Rough figures, taken from calculations and perturbed at random

crystal, symmetry, case, method, remark, result
ordered Hf0.5Zr0.5O2, #7, "(Si_Hf–W_Hf) defect complex, ordered alloy phase", approximate HSE, some electrons of Si_Hf–W_Hf(-3) may be the host's own; some electrons of Si_Hf–W_Hf(-6) may be the host's own; Si_Hf–W_Hf(-6) may not be converged; the host may rearrange around Si_Hf–W_Hf(-6), (3−/6−) transition level below the conduction band 0.79 eV
4H-SiC, -, (S_C–H_i) defect complex, approximate HSE, S_C–H_i(+3) is lower with its parts further apart, (3+/1+) transition level below the conduction band 2.83 eV
fluorite CaF2, -, (O_F–V_Ca) defect complex, approximate HSE, O_F–v_Ca(+1) can rearrange into a lower defect; the host may rearrange around O_F–v_Ca(+1); O_F–v_Ca can rearrange into a lower defect, (2+/1+) double donor level below the conduction band 8.94 eV
beta-Si3N4, -, (Ti_Si–V_Si) defect complex, approximate HSE, Ti_Si–v_Si(0) can rearrange into a lower defect; the host may rearrange around Ti_Si–v_Si(0); the host may rearrange around Ti_Si–v_Si(-1); Ti_Si–v_Si can rearrange into a lower defect, (0/1−) acceptor level below the conduction band 4.29 eV
o-HfO2, #29, (H_i–O_i) defect complex, approximate HSE, -, (2+/1+) double donor level below the conduction band 5.42 eV